Machine-learning estimates, not calculations

Within ML-estimated DFT-HSE06, a defect pair of bromine incorporated on the oxygen sublattice and an interstitial vanadium atom in anatase (TiO2) (remark: shallow levels aren't counted) is found to have a transition level above valence band (+2/+1) of 3.31 eV.
A single Sr atom replacing Hf immediately neighbouring the Al_Hf substitutional defect in HfZrO4 (Pc) (an ordered alloy) was studied in estimated HSE06, where its binding energy (positive if they attract) (Al_Hf(-1) + Sr_Hf(0) → Al_Hf–Sr_Hf(-1)) equals 1.43 eV.
A defect pair of the Na interstitial and the vanadium interstitial in beta-silicon nitride (P63/m, #176) was studied in surrogate hybrid DFT (HSE06), where its Eb (positive means attraction) for Na(i)⁺¹ + vanadium(i)⁺¹ ⇌ (Na(i)-vanadium(i))⁺² equals -0.32 eV.
The H interstitial with Fe occupying one Ti site as its nearest neighbour in tetragonal SrTiO3 was studied in ML-HSE06 (remark: shallow levels aren't counted), where its transition level for 0/-1 relative to the VBM equals 2.98 eV.
The Cr_i-F_i pair in silicon was studied in ML-HSE06 (remark: shallow levels aren't counted), where its +2/0 level relative to the VBM equals 0.24 eV.
The nearest-neighbour pair of Mn at a site normally held by Mg and the O monovacancy in rock-salt MgO was studied in surrogate HSE06, where its neutral binding energy equals 0.37 eV.
Mn at an interstitial site in the first coordination shell of the Ge_Zn substitutional defect in wurtzite ZnO was studied in surrogate HSE06, where its binding energy (Fermi level at the conduction band's bottom) equals 0.65 eV.
The Al_Si-Nb_C pair in 4H-SiC (P63mc) was studied in surrogate HSE06, where its reaction energy gain for Al_Si(-1) + Nb_C(0) → Al_Si–Nb_C(-1) equals 0.25 eV.
The 1NN complex of interstitial Be with the Al-on-In substitution in bixbyite In2O3 (Ia-3) was studied in estimated HSE06, where its complex binding energy, Al_In(0) + Be_i(+2) → Al_In–Be_i(+2) equals 0.43 eV.
Nb on the Zn sublattice next to the Se monovacancy in zinc-blende ZnSe (F-43m) was studied in ML-HSE06, where its Fermi-level-dependent binding energy at the conduction band's bottom equals 1.3 eV.
Within ML-predicted HSE06, N hopping via vacancies in HfO2 (Pca21) (polar orthorhombic, on O's site, paired with a vacancy of O, charge 0) is found to have a kinetic barrier to long-range diffusion of 2.08 eV.
Within ML-HSE06, an interstitial Ni atom with a single Se atom replacing S as its nearest neighbour in 2H-MoS2 (P63/mmc) (remark: shallow levels aren't counted) is found to have a +1/0 charge-state transition energy above the VBM of 0.72 eV.